Machine-learning estimates, not calculations

Task: estimate the surrogate r2SCAN+rVV10 result for Cr(110) in contact with andalusite-structured Al2SiO5(101) (remark: this method failed a lab check: a work of adhesion's change between two substrates).
Answer: work of separation 1.63 J/m²

Q: What does surrogate r2SCAN+rVV10 give for orthorhombic Ag2BaSnS4(001) on HfO2(001) [Pbca]?
A: The work of separation is 0.81 J/m².